crystal & symmetry & system & functional & remark & result \\
\hline
orthorhombic Mg14VSn & Amm2, no. 38 & (010) surface & ML-r2SCAN & - & electron work function 3.7 eV \\
Zn0.4375Cd0.5625Se/In0.4375Ga0.5625As heterojunction on Zn0.375Cd0.625Se(001) & - & - & ML-HSE06+SOC & this method failed a lab check & valence-band edge of Zn0.4375Cd0.5625Se above that of In0.4375Ga0.5625As -0.9 eV \\
Zn0.75Mg0.25Se0.375Te0.625/In0.0625Al0.75Ga0.1875As0.3125P0.6875 heterojunction on In0.1875Ga0.8125P(001) & - & - & ML-HSE06+SOC & this method failed a lab check & conduction-band edge of In0.0625Al0.75Ga0.1875As0.3125P0.6875 above that of Zn0.75Mg0.25Se0.375Te0.625 -0.2 eV \\
La0.5Bi0.5Al0.5Sc0.5O3/KTa0.5Nb0.5O3 on K0.5Ag0.5NbO3(001) & - & - & an ML model of a dielectric-dependent hybrid+SOC & this method failed a lab check & conduction-band edge of KTa0.5Nb0.5O3 above that of La0.5Bi0.5Al0.5Sc0.5O3 -1.3 eV \\
trigonal Ta6CN2 & P312, no. 149 & (0001) surface & ML-r2SCAN & - & electron work function 4.8 eV \\
orthorhombic Tm26Sb3Ir3S36 & Imm2, no. 44 & (010) surface & ML-r2SCAN & - & surface energy 0.7 J/m2 \\
Al0.0625Ga0.9375As0.375P0.625/GaAs0.75P0.25 heterojunction on AlAs0.6875P0.3125(001) & - & - & ML-HSE06+SOC & this method failed a lab check & conduction-band edge of GaAs0.75P0.25 above that of Al0.0625Ga0.9375As0.375P0.625 -0.1 eV \\
film of NbAl3 on BeTe(110) & - & - & ML-r2SCAN & - & specific interface energy γi 1.4 J/m2 \\
orthorhombic Mg2Zr3ScIn2 & Cmcm, no. 63 & - & ML-r2SCAN & - & bulk elastic modulus 76 GPa \\
rhombohedral Rh2InSi & R-3m, no. 166 & - & ML-r2SCAN & - & estimated E_gap 0.0 eV \\
tetragonal Sr6Sc5Ag4O6 & P-421m, no. 113 & - & ML-r2SCAN & - & bulk elastic modulus 65 GPa \\
a-W42Mo17Co9B32 & - & - & ML-r2SCAN & a learned potential made the glass; the modulus is about 15% above a fully relaxed glass's & tensile modulus 269 GPa \\
tetragonal La2Ni3Ga4Al & P-4m2, no. 115 & - & ML-r2SCAN & - & modulus of rigidity (G) 38 GPa \\
melt-quenched amorphous (GeO2)0.398(ZnO)0.367(WO3)0.214(La2O3)0.02 & - & - & ML-r²SCAN+rVV10 & a learned potential made the glass & tensile modulus 59 GPa \\
La3Cu2Ag8Au4 & Immm & (011) surface & ML-r2SCAN & - & surface energy 0.9 J/m2 \\
monolayer SnO on Al(111) & - & - & ML-r²SCAN+rVV10 & - & unrelaxed work of adhesion 0.5 J/m2 \\
triclinic KRbMgIrSe4 & P-1, no. 2 & - & ML-HSE06 & - & estimated E_gap 1.0 eV \\
PtTi/amorphous Al2O3 & - & - & ML-r2SCAN & a learned potential made the glass & unrelaxed W_sep 2.7 J/m2 \\
trigonal Ce2P2Se & P-3m1, no. 164 & (01-11) surface, from the bulk band edges & ML-r2SCAN & - & ionisation energy 4.9 eV \\
cubic TaC(100)/monoclinic Cu2GeSe3(010) & - & - & ML-r²SCAN+rVV10 with HSE06 band edges & this method failed a lab check & Ec − EF at the interface 0.1 eV \\
melt-quenched amorphous (HfO2)0.87(Nb2O5)0.107(Li2O)0.023 & - & - & ML-r²SCAN with HSE06's shift & a learned potential made the glass; this method failed a lab check & estimated Eg (Tauc) 4.4 eV \\
In0.8125Ga0.1875As0.1875P0.8125/Zn0.75Mg0.25Se heterojunction on InP(001) & - & - & ML-HSE06+SOC & this method failed a lab check & conduction-band edge of Zn0.75Mg0.25Se above that of In0.8125Ga0.1875As0.1875P0.8125 0.4 eV \\
MnFeRh2 & Fm-3m & - & ML-r2SCAN & - & modulus of rigidity (G) 98 GPa \\
α-Tl(10-10)/cubic Ge(111), coincidence cell 2 & - & - & ML-r²SCAN+rVV10 with HSE06 band edges & this method failed a lab check & Ec − EF at the interface 0.7 eV \\
Ba0.5Sr0.5ZrO3/SrZr0.25Sn0.75O3 heterojunction on SrTiO3(001) & - & - & an ML model of a dielectric-dependent hybrid+SOC & this method failed a lab check & conduction-band edge of SrZr0.25Sn0.75O3 above that of Ba0.5Sr0.5ZrO3 -0.1 eV \\
orthorhombic La2Pd2Ga & Cmmm, no. 65 & - & ML-r2SCAN & - & ħω_p 3.9 eV \\
MgCd3Se4 & P-1 & In on Cd's site & ML-DD-RSH-CAM & further charges may be stable & E(1+/0) - E_VBM 2.6 eV \\
InGaCr2O6 & R3 & - & ML-r²SCAN+U and HSE06 & - & static dielectric constant κ 12 \\
rhombohedral CuVO3 & R-3, no. 148 & (0001) surface & ML-r²SCAN+U & - & ionisation energy 5.1 eV \\
orthorhombic Ta19Ru5 & Pmmm, no. 47 & (001) surface & ML-r2SCAN & - & surface energy 2.9 J/m2 \\
Mn10H11Br5N2Re & P21/m & - & ML-r²SCAN+rVV10 & - & hole eff. mass 7 m0 \\
monoclinic SrAlSiN3 & Cc, no. 9 & - & ML-r2SCAN & - & high-frequency dielectric constant ε∞ (r2SCAN) 4.5 \\